Surrogate-model predictions

We ran ML-predicted HSE06 on the Mg_Y-Mg_Y pair in cubic Y2O3 [Ia-3] and found that its fixed-charge binding energy (q = -2) is -0.18 eV.
When C substituting for N with a single As atom replacing Si as its nearest neighbour in β-Si3N4 is calculated with estimated HSE06, the energy released by the reaction As_Si(+1) + C_N(0) → As_Si–C_N(+1) is 0.54 eV.
When a complex of a Pd_Si substitution and a vacant Si site in diamond cubic Si [Fd-3m] is calculated with ML-predicted HSE06 (remark: shallow levels aren't counted), the transition level above valence band (-1/-2) is 0.82 eV.
When S on O's site next to Zn on In's site in cubic In2O3 is calculated with ML-HSE06, the binding energy (positive if they attract) (Fermi level at the host's own trapped hole's level) is 2.73 eV.
We ran surrogate HSE06 on the 1NN complex of F at a site normally held by O with substitutional Ca on the Zr site in Hf0.5Zr0.5O2 in hafnia's polar orthorhombic form, with Hf and Zr in alternate (001) planes and found that its neutral complex dissociation energy is 4.46 eV.
We ran ML-HSE06 on a F atom occupying a Te site paired with an In atom occupying a Cd site in zinc-blende CdTe [F-43m] and found that its binding energy (positive if they attract) (between neutral defects) is 0.85 eV.
We ran ML-predicted HSE06 on As in interstitial configuration in charge state +3 in SrTiO3 (tetragonal) and found that its long-range migration barrier is 1.1 eV.
When the Te-on-Si substitution as a nearest neighbour of the C-on-Si substitution in 3C-SiC is calculated with surrogate HSE06 (remark: shallow levels aren't counted), the position of the +2/+1 level above the VBM is 2 eV.